Surrogate-model predictions

Calculations on Sr substituting for In beside Ca in place of one In atom in zinc-blende InP with ML-estimated HSE06 yield an energy released by the reaction Ca_In(-1) + Sr_In(-1) → Ca_In–Sr_In(-2) of -0.33 eV.
With estimated HSE06, we obtain for Ca on Ge's site next to Mo on Ge's site in rutile GeO2 a defect-pair binding energy for Ca_Ge(-1) + Mo_Ge(+2) → Ca_Ge–Mo_Ge(+1) of 1.44 eV.
With ML-predicted HSE06, we obtain for the first-neighbour pair formed by substitutional Hf on the Ga site and Ca at a site normally held by Ga in wurtzite GaN a binding energy for all-neutral constituents of 3.28 eV.
Calculations on the first-neighbour pair formed by substitutional N on the O site and Fe on the Ga sublattice in InGaZnO4 (P2/m) (an ordered alloy) with ML-predicted HSE06 yield a stabilization energy of the pair in Fe_Ga(0) + N_O(+3) → Fe_Ga–N_O(+3) of 0.98 eV.
Calculations on Re at a Sn site beside an Al atom occupying a Sn site in rutile SnO2 with ML-HSE06 yield a binding energy of the neutral pair of 2.65 eV.
With ML-HSE06, we obtain for a single S atom replacing N with an extra Fe atom between lattice sites as its nearest neighbour in BN (F-43m) a binding energy (attraction positive) for S_N(+1) + Fe_i(-1) → S_N–Fe_i(0) of 1.36 eV.
With ML-HSE06, we obtain for the Ca_Hf-V_O complex in HfZrO4 (Pc) (an ordered alloy) a charge-conserving binding energy for Ca_Hf(-2) + v_O(+2) → Ca_Hf–v_O(0) of 1.4 eV.
With ML-HSE06, we obtain for a F vacancy beside C in place of one F atom in CaF2 (Fm-3m) a binding energy with pair and constituents neutral of 3.87 eV.